Estimates, from a fitted model

compound | ML-estimated a-axis length [Å]
tetragonal LiCo₄SiB₂ (I4/mcm) = 6.216
Cs2F6FeLi (P-3m1) = 6.36
cubic Fe₂Pb₂.₉₁Cu₀.₀₉WO₉ (Pm-3m) = 4.296
cubic Gd₀.₉₆Dy₀.₀₄Al₃Pb₂O₈ (Pn-3m) = 9.52
cubic rhenium nitride (Re₃N₇) (Im-3m) = 6.47
SbAs3S4 (P-421c) = 6.94
tetragonal Cr₀.₇As₀.₃O₂ (P4₂/mnm) = 4.401
tetragonal LiLa(SeO₄)₂ (I4₁/a) = 5.287
hexagonal Nb₀.₃₅V₂GeC₀.₆₅ (P6₃/mmc) = 4.848
cubic nickel copper cobalt sulfide (Ni₀.₆₂Cu₀.₃₈Co₂S₄) (Fd-3m) = 9.96
tetragonal holmium indium antimonide (Ho₂InSb₂) (P4/mbm) = 7.01
tetragonal tantalum telluride (Ta₂Te) (I4/mcm) = 3.782
cubic sodium niobium chromium oxide (NaNbCrO₆) (Fd-3m) = 7.08
tetragonal Ag-Os compound AgOs₃ (I4/mcm) = 3.295
Ni2W3C0.4N0.6 (P4132) = 7.69
SrHfAs2 (R-3m) = 4.101
AgSrFe2F7 (Fd-3m) = 8.32
cubic Ni₃Pb₀.₉₄Ge₀.₀₆B₀.₇₆ (Pm-3m) = 5.237
tetragonal Ba₄In₂Te₂O₅ (P4/mbm) = 5.431
hexagonal YbPPt (P6₃mc) = 5.016
tetragonal BaSb₂Zn (P4/nmm) = 4.871
tetragonal Si₄Nb₅Au₄ (I4/m) = 8.18
tetragonal MnCdC₄(SN)₄ (I-4) = 10.95
cubic yttrium cobalt palladium phosphide (YCo₀.₆Pd₀.₄P) (F-43m) = 6.36